Compound	Symmetry	Case	Method	Remark	Result
non-crystalline In2O3-Sc2O3 (molar ratio 83:17)	-	-	ML-r²SCAN+rVV10	a learned potential made the glass	density 6.42 g cm⁻³
Al2Zn4AgNaO8	P-3m1, trigonal	-	ML-r²SCAN	-	average LTC at room temperature excluding isotope scattering, from r2SCAN Boltzmann transport calculations 14.4 W m-1 K-1
Nb4Ge3	I-43d	Nb migration by the vacancy mechanism, path: the easiest	ML-r²SCAN on a learned potential's paths	-	activation energy for migration 1.95 eV
Ge3Te4	P1	-	ML-GGA-PBEsol	-	intrinsic resistivity at 300 K 71 μΩ-cm
non-crystalline Al2O3–Sc2O3–TiO2 (58.3 mol% Al2O3, 26.9 mol% Sc2O3, 14.8 mol% TiO2)	-	-	ML-r²SCAN+rVV10	a learned potential made the glass	density 3.41 g cm⁻³
CaMnS2O8	P-3m1, trigonal	-	ML-r²SCAN	without LO-TO splitting	highest optical phonon frequency at Γ 1234 cm⁻¹
TiGe2 on β-Ga2O3(001)	-	-	ML-r²SCAN	-	energy per unit interface area -0.57 J/m2
Mo2SbRh3	Pmm2, orthorhombic	-	ML-r²SCAN	-	enthalpy of formation -0.20 eV per atom
Pt11La3	Immm, orthorhombic	-	ML-r²SCAN	-	plasma frequency 3.18 eV
SnNpLi2Se4O	P1, triclinic	-	ML-r²SCANh	-	low-frequency dielectric constant 13.8
ZnLi2GeTe4	I-4, tetragonal	-	ML-GW (G0W0 from r²SCAN)	-	estimated band gap 2.09 eV
ScAuTe3	P1, triclinic	neutral point defect V_Sc, under scandium-rich conditions	ML-r²SCAN	-	formation energy E_f 4.78 eV
Ir3Ag deposited on a-ZrO2	-	-	ML-r²SCAN	a learned potential made the glass	unrelaxed interfacial separation energy per unit area 1.18 J/m2
CsGeSe2	C2/m, monoclinic	-	ML-r²SCAN+rVV10	-	electron band mass 0.71 m₀
hexagonal Ta5N6(10-10) contact to tetragonal GeO2(101)	-	-	ML-r²SCAN+rVV10 with HSE06 band edges	this method failed a lab check	barrier height ΦBn 0.32 eV
Al7GaBi4O18	P2, monoclinic	-	ML-r²SCAN+U	-	mh 3.5 m₀